Surrogate-model predictions

Calculations on cubic ErNiSb(110) on top of cubic PbSe(110) with ML-r2SCAN+rVV10 yield an interfacial work of separation of 1.87 J m-2. With ML-r2SCAN+rVV10, we obtain for Pm-3m VRh3(111) on I4/mmm WSi2(110) an interfacial work of separation of 4.98 J m-2. With ML-r2SCAN+rVV10, we obtain for A15 Cr3Si(110) on top of orthorhombic Ba2ZnAs2(010) (remark: this method failed a lab check: work of separation) an interfacial work of separation of 1.73 J m-2. With ML-r2SCAN+rVV10, we obtain for tetragonal Pd4Se(100) on top of rhombohedral perovskite LaCuO3(10-14) an interfacial work of separation of 1.9 J m-2. Calculations on cubic Nb3Sn(111) on top of rhombohedral GeSb2Te4(0001) with ML-r2SCAN+rVV10 (remark: this method failed a lab check: work of separation) yield an interfacial work of separation of 2.35 J m-2. With ML-r2SCAN+rVV10, we obtain for Pnma GdScO3(100) on Fm-3m Rb2S(110) an interfacial work of separation of 0.93 J m-2. With ML-r2SCAN+rVV10, we obtain for cubic BaNbO3(100) on top of rhombohedral Sb2TeSe2(0001) (remark: this method failed a lab check: work of separation) an interfacial work of separation of 0.89 J m-2. Calculations on cubic MgAu(111) on top of full-Heusler Co2FeAl(110) with ML-r2SCAN+rVV10 yield an interfacial work of separation of 2.62 J m-2. With ML-r2SCAN+rVV10, we obtain for P-3m1 Ta2C(10-10) on Pmmn Ag3Sn(001) an interfacial work of separation of 3.44 J m-2. Calculations on P63/mmc Zr(10-11) on R-3m PtCoO2(11-20) with ML-r2SCAN+rVV10 yield an interfacial work of separation of 4.98 J m-2. Calculations on Pm-3n Nb3Ge(110) on Fm-3m Rb2PbCl6(110) with ML-r2SCAN+rVV10 (remark: this method failed a lab check: work of separation) yield an interfacial work of separation of 2.54 J m-2. With ML-r2SCAN+rVV10, we obtain for I41/amd Mo2N(001) on Fdd2 Ba3P4(110) (remark: this method failed a lab check: work of separation) an interfacial work of separation of 1.43 J m-2. With ML-r2SCAN+rVV10, we obtain for α-SrTa2O6(101) on top of orthorhombic CuSbS2(001) an interfacial work of separation of 0.68 J m-2. With ML-r2SCAN+rVV10, we obtain for Pnnm CuSe2(101) on Pm-3m ScPd3(100) an interfacial work of separation of 2.77 J m-2. Calculations on tetragonal TaMoN(001) on top of tetragonal Ag2BaGeS4(001) with ML-r2SCAN+rVV10 (remark: this method failed a lab check: work of separation) yield an interfacial work of separation of 0.97 J m-2. With ML-r2SCAN+rVV10, we obtain for hexagonal Ti(0001) on top of cubic CsPbCl3(110) (remark: this method failed a lab check: work of separation) an interfacial work of separation of 1.76 J m-2. With ML-r2SCAN+rVV10, we obtain for cubic PtAl(100) on top of cubic Ir(110) an interfacial work of separation of 3.89 J m-2. Calculations on a film of K(110) on HfSi(210) with ML-r2SCAN+rVV10 (remark: this method has passed no lab check, and failed one on pairs that react) yield an interfacial work of separation of 0.85 J m-2. With ML-r2SCAN+rVV10, we obtain for hexagonal C(0001) on top of ζ-Fe2N-type V2C(111) an interfacial work of separation of 1.46 J m-2. Calculations on P41212 TeO2(110) on P-1 Bi4O7(010) with ML-r2SCAN+rVV10 yield an interfacial work of separation of 1.35 J m-2. With ML-r2SCAN+rVV10, we obtain for hexagonal Co(0001) on top of cubic Mg2Sn(111) (remark: this method failed a lab check: work of separation) an interfacial work of separation of 1.83 J m-2. Calculations on a film of Pt(111) on TaB(111) with ML-r2SCAN+rVV10 (remark: this method has passed no lab check, and failed one on pairs that react) yield an interfacial work of separation of 4.97 J m-2. Calculations on tetragonal YB4(001) on top of tetragonal Zr3GeO8(001) with ML-r2SCAN+rVV10 (remark: this method failed a lab check: work of separation) yield an interfacial work of separation of 3.42 J m-2. With ML-r2SCAN+rVV10, we obtain for cubic AlP(100) on top of cubic CdSe(100) an interfacial work of separation of 1.06 J m-2.